{"compound": "HfNb₂O₇", "space_group": "R3", "method": "ML-r2SCAN+rVV10", "average electron effective mass [m_0]": 1.7}
{"compound": "MnP-type NiSi(210)/Ga(010) interface", "method": "ML-r2SCAN+rVV10", "remark": "this method failed a lab check", "separation work [J/m^2]": 2.3}
{"compound": "Ge₁₋ₓSnₓ (x = 0.125)/In₀.₁₈₇₅Ga₀.₈₁₂₅As₀.₄₃₇₅P₀.₅₆₂₅ heterojunction, (001) orientation, at the in-plane lattice constant of Si₀.₅Ge₀.₅", "method": "ML-HSE06+SOC", "remark": "this method failed a lab check", "electron barrier from Ge₀.₈₇₅Sn₀.₁₂₅ into In₀.₁₈₇₅Ga₀.₈₁₂₅As₀.₄₃₇₅P₀.₅₆₂₅ [eV]": 0.2}
{"compound": "Al₂SnSe", "space_group": "I4̄2d", "method": "ML-DFT (r2SCAN)", "mean κ_lat at room temperature with no phonon–isotope scattering (r2SCAN phonon BTE) [W m⁻¹ K⁻¹]": 13}
{"compound": "RbBa(CCl₃)F", "space_group": "P6̄m2", "system": "(112̄0) surface plane", "method": "ML-DFT (r2SCAN)", "surface energy γ [J/m^2]": 0.2}
{"compound": "BaₓPb₁₋ₓZrO₃ (x = 0.5)/BaTiO₃ heterojunction, (001) orientation, at the in-plane lattice constant of LaInO₃", "method": "an ML model of a dielectric-dependent hybrid+SOC", "remark": "this method failed a lab check", "hole barrier from Ba₀.₅Pb₀.₅ZrO₃ into BaTiO₃ [eV]": 0.2}
{"compound": "BeGeAs₂", "space_group": "Pca2₁", "system": "neutral V_Be defect, beryllium-rich environment", "method": "ML-DFT (r2SCAN)", "defect formation energy [eV]": 2.6}
{"compound": "Ni₃Si on top of amorphous HfO₂, with 4.5 O/nm² at the interface", "method": "ML-DFT (r2SCAN)", "remark": "a learned potential made the glass; this method failed a lab check", "gate electrode EWF [eV]": 4.9}
{"compound": "amorphous Ga₂O₃/Sc₂O₃/Y₂O₃-doped Al₂O₃ (6 mol% Ga₂O₃, 5 mol% Sc₂O₃ and 5 mol% Y₂O₃)", "method": "ML-hybrid DFT (HSE06)", "remark": "a learned potential made the glass", "predicted band gap including tail states [eV]": 5.2}
{"compound": "K₆Br₅F", "space_group": "C2/m", "system": "(100) surface plane", "method": "ML-r2SCAN+rVV10", "surface energy γ [J/m^2]": 0.2}
{"compound": "Mn₄Ni₁₅Sb", "space_group": "P6₃/mmc", "method": "ML-DFT (r2SCAN)", "shear modulus of elasticity [GPa]": 88}
{"compound": "Sc₃Mg₃N", "space_group": "Fd3̄m", "method": "ML-DFT (r2SCAN)", "ρ(300 K) [uOhm cm]": 82}
{"compound": "Cd solute in Al at 800 K", "method": "ML-DFT (r2SCAN)", "ΔG_seg at grain boundaries [eV]": -0.4}
{"compound": "Ca2GeO4", "space_group": "I4/mmm", "system": "interstitial Ge", "method": "ML-hybrid DFT (HSE06)", "remark": "further charges may be stable", "trap level Et − Ev (0/-1) [eV]": 3.8}
{"compound": "ZrZnS3", "space_group": "P-1", "method": "ML-hybrid DFT (HSE06)", "high-frequency dielectric constant": 6.7}
{"compound": "amorphous Hf89Sc11 oxynitride with 50% N", "method": "ML-DFT (r2SCAN)", "remark": "a learned potential made the glass", "static relative permittivity": 25}
{"compound": "Y₃ScSi₂", "space_group": "Immm", "system": "(121) surface plane", "method": "ML-DFT (r2SCAN)", "work function φ [eV]": 3.4}
{"compound": "Ag4Ta4O13", "space_group": "F-43m", "method": "ML-DFT (r2SCAN)", "bulk modulus B0 [GPa]": 175}
{"compound": "a-ZrO₂-Na₂O-Ta₂O₅ (molar ratio 68.4:17.1:14.5)", "method": "ML-DFT (r2SCAN)", "remark": "a learned potential made the glass", "static relative permittivity": 19}
{"compound": "orthorhombic Ba₂ZnAs₂(110) on top of orthorhombic KCuO₂(010), lattice match 3", "method": "ML-r2SCAN+rVV10 with HSE06 band edges", "hole barrier from Ba₂ZnAs₂ into KCuO₂ [eV]": 2.7}
{"compound": "tetragonal LiOH(001)/fcc Cu(111) interface, lattice match 2", "method": "ML-r2SCAN+rVV10", "remark": "this method failed a lab check", "ideal work of separation (W_sep) [J/m^2]": 0.4}
{"compound": "a-SiO₂-MgO-Al₂O₃ (molar ratio 59.5:37.9:2.6)", "method": "ML-r2SCAN+rVV10", "remark": "a learned potential made the glass", "energy of formation from the elements [eV/atom]": -3.0}
{"compound": "LiBe2BS4", "space_group": "I-4", "system": "(110) surface, from the bulk band edges", "method": "ML-r2SCAN+rVV10", "ionization energy [eV]": 6.3}
{"compound": "RbBa2AlBiH7", "space_group": "P21/c", "method": "ML-DFT (r2SCAN)", "average electron effective mass [m_0]": 0.6}